Estimates, from a fitted model

For each compound: ML-estimated shear modulus [GPa]; ML-estimated formation energy [eV/atom]; ML-estimated Debye temperature [K]; ML-estimated mean atomic volume [Å³]; ML-estimated thermal conductivity k [W/(m K)]
F3 Mg1 is 35.7 -3.01 489 11.62 7.8
Ge1 Pd3 is 55 -0.49 297 14.40 3.82
V0.88Co5.8144Ni0.5056Sn0.8 is 84 -0.08 427 11.81 10.2
Au0.63Pd0.37 is 39.5 -0.09 208 16.01 184
Mn2.43Fe0.4512Co0.0188Ca0.12Al1.98Ge3O12 is 83 -2.40 605 10.41 3.51
Ni1 O3 Ta4 is 104 -1.58 341 12.63 8.3
Te2Sn is 14.3 -0.21 153 31.5 1.66
O3 S2 is 6.9 -1.07 214 17.84 3.58
PrGa2Ni is 42.8 -0.67 299 19.21 14.3
Au6 S1 is 14.9 0.07 116 17.99 20.5
Na0.98Rb0.02F is 29.3 -2.98 474 12.76 11.4
Al1 Li3 N1 P1 (P63/mmc) is 62 -0.86 687 12.16 4.53
Ca4Cr6Cu2N7Sr is 65 -0.74 453 13.91 4.06
Nd0.95Ho0.05 is 16.5 -0.05 162 33.9 9.6
SrPr2Al2O7 is 106 -3.60 570 11.83 3.76
Ag1 Cl3 Eu1 is 11.7 -1.94 173 25.8 0.69
Fe3 Lu1 Sc2 Ti3 is 38.2 -0.19 321 17.40 9.6
KI0.25Br0.75 is 7.1 -1.94 155 38.1 2.22
Ba2 Be3 La1 O7 is 55 -3.21 418 13.31 1.82
In3 Mn1 is 27.8 -0.04 212 21.3 14.7
B1 Ge1 N1 O2 is 48.3 -1.69 531 12.19 15.6
Cr0.03Nb2Ti0.97 is 33.0 -0.02 257 17.88 13.5
Ca1 H4 O6 Se1 is 16.9 -1.48 357 10.94 1.37
Mg1.95Be0.05Si0.79Sn0.2Sb0.01 is 44.3 -0.23 504 22.0 3.69
CeIr2.25Pt0.75 is 53 -0.75 186 17.90 6.4
Cs1 F4 Y1 is 19.4 -3.98 259 18.49 1.89
Al1 Fe1 Mo1 is 95 -0.24 478 13.59 13.3
Ba1 Cu13 Mn3 is 39.9 0.00 289 14.35 24.3
CoTiCl6 is 11.9 -1.46 226 23.1 1.17
V2Ga0.9Pt0.1C is 109 -0.50 547 11.96 24.5
Ge3WTe4 is 22.1 -0.15 191 25.7 1.89
Ag1 Cd1 In1 Se3 is 13.9 -0.55 168 27.6 0.81